Neural-network predictions for known or invented materials.

With ML-r²SCAN+rVV10 with HSE06 band edges, we obtain for cubic chromium nitride (100) covered by cubic PdCu3(100) (remark: this method failed a lab check) an electron injection barrier of 0.47 eV.
Calculations on Pm-3m MgAu(100) on P21/c La2SiO5(100) with ML-r²SCAN+rVV10 with HSE06 band edges (remark: this method failed a lab check) yield an electron injection barrier of 1.58 eV.
Calculations on hexagonal barium nickelate (11-20) covered by hexagonal carbon(0001) with ML-r²SCAN+rVV10 with HSE06 band edges (remark: this method failed a lab check) yield an electron injection barrier of 0.81 eV.
With ML-r²SCAN+rVV10 with HSE06 band edges, we obtain for orthorhombic magnesium silicon nitride (010) covered by tetragonal Y2BiO2(001) (remark: this method failed a lab check) an electron injection barrier of 2.57 eV.